These notes report only estimates from a machine-learned model of what the named methods would give, not calculations or measurements. Some random noise has been added.

For Ni(111) deposited over 7.9 atoms/nm² of Zr on X2 oxyorthosilicate-type Y2SiO5(-111) (remark: this method failed a lab check: a work of adhesion's change between two substrates), we find the surrogate r2SCAN+rVV10 interfacial work of separation to be 2.1 J/m².
In this work, the relaxed separation work (lower of the values for leaving the impurity on the film or on the substrate) for an overlayer of Rh(001) on HfO2(101) (tetragonal zirconia structure) with 0.40 ML of H at the buried interface (remark: not checked against measurements) at the surrogate r2SCAN level is 0.7 J/m².
Applied to the Ir(111)/fluorite-type CeO2(111) stack with Cl at 5.6 atoms per nm² between the layers (remark: this method failed a lab check: a work of adhesion's change between two substrates), surrogate r2SCAN+rVV10 gives the impurity-modified work of separation as 0.5 J/m2.
Q: What is the surrogate r2SCAN+rVV10 separation energy per unit area (after relaxation, impurity kept on the side that minimizes the energy) for TiN(001)/MnP-type NiGe(111) with B at 0.56 monolayer coverage between film and substrate (remark: this method has passed no lab check, and failed one on pairs that react)? A: about 1.69 J/m².
When anti-rutile-type Ti2N(111) coated with Nb(110), with 10.1 atoms/nm² of H at the boundary (remark: not checked against measurements) is treated with surrogate r2SCAN, the relaxed work of separation (impurity left on the energetically preferred surface) is about 2.38 J/m².
In this work, the interfacial work of separation (both surfaces relaxed, impurity retained by the one that binds it more strongly) for the TiN(001)/FeB-type HfSi(111) interface after the addition of F at an areal density of 8.3 nm^-2 (remark: this method has passed no lab check, and failed one on pairs that react) at the surrogate r2SCAN+rVV10 level is about 1.3 J/m².
Going by surrogate r2SCAN, the work of separation after relaxation for the Fe(110)/MnP-type NiGe(011) interface after the addition of 1.2e15 B atoms per square centimetre (remark: not checked against measurements) should be about 2.40 J/m2.
Within surrogate r2SCAN, the relaxed separation energy per unit area for Nb(110) bonded to N-ended ε-Fe2N-type Ta2N(-12-11) with 12.7 S atoms per square nanometre in between (remark: not checked against measurements) comes to 1.6 J/m².
The entry for an overlayer of TiAl(101) on Ti-ended Ti5Si3(0001) (Mn5Si3 structure) with P at 0.64 monolayer coverage at the buried interface (remark: not checked against measurements) records the surrogate r2SCAN relaxed separation work as 2.7 J/m².
Property: film-substrate work of separation (including relaxation, with the impurity remaining on the surface where it is more stable); system: Li(110) bonded to TaN-ended Ta2N(-12-11) (ε-Fe2N structure) with 1.17 ML of H in between (remark: this method has passed no lab check, and failed one on pairs that react); surrogate r2SCAN+rVV10 value: 2.07 J/m².
The value we adopt for the surrogate r2SCAN work of adhesion (energy per area to part the interface into relaxed surfaces, leaving the impurity where the energy is lower) of the interface between Ta(110) and ZrO2(001) (tetragonal zirconia structure) containing 3.9e14 atoms/cm² of Cl (remark: not checked against measurements) is about 0.03 J/m².
Modelling the In(101)/rock salt-type LiF(001) interface after the addition of a sheet density of 1.8e14 Cl atoms per cm² (remark: this method failed a lab check: a work of adhesion's change between two substrates) with surrogate r2SCAN+rVV10, one finds that the relaxed film-substrate work of separation is 0.5 J/m².
Estimated work of separation (relaxed, with the impurity staying on whichever surface gives the lower energy) for Ir(001) bonded to RuB2(110) (ruthenium diboride structure) with O impurities at 1.4e15 cm⁻² in between (remark: this method has passed no lab check, and failed one on pairs that react) (surrogate r2SCAN+rVV10): about 0.6 J/m².
The predicted work of separation (relaxed separated slabs minus the joined interface, per unit area, with the impurity on its preferred side) for Cr(110) in contact with rock salt-type TaN(110) across an interface containing a sheet density of 7.3e14 B atoms per cm² (remark: not checked against measurements), using surrogate r2SCAN, is 4.3 J/m2.
